# Estimates from a network trained on simulations for real and hypothetical materials

Formula	Space group	Theory	Reflectivity at 633 nm [%]
CrPt2Ir5	I4/mmm, #139	ML-DFT (r2SCAN)	71.7
LaNb2Al4	I4/mmm, #139	ML-DFT (r2SCAN)	50.6
SrGe2As2	C2/m, #12	ML-DFT (r2SCAN)	41.5
Y8W3NSe4	R-3m, #166	ML-DFT (r2SCAN)	40.1
Zr5CrCo2Ge4	P4mm	ML-DFT (r2SCAN)	51.6
Ga6CuSiNi5	Pmm2	ML-DFT (r2SCAN)	54.5
Ir6Co2Sn	P42/mnm	ML-DFT (r2SCAN)	68.8
TiIrPdAl	I-4m2, #119	ML-DFT (r2SCAN)	51.3
TiMn3P2	Pmc21	ML-DFT (r2SCAN)	55.8
YCuAu	C2/m	ML-DFT (r2SCAN)	54.9
MgAlInGaRh2	P4/mmm	ML-DFT (r2SCAN)	49.3
SrZn11Si	C2/m, #12	ML-DFT (r2SCAN)	75.1
Ta2In3Al	P63/mmc	ML-DFT (r2SCAN)	52.3
YSc2B6	P6/mmm, #191	ML-DFT (r2SCAN)	32.9
Y4Co3Pt	P31	ML-DFT (r2SCAN)	56.6
Sc3Pd2Ir9	Immm	ML-DFT (r2SCAN)	64.7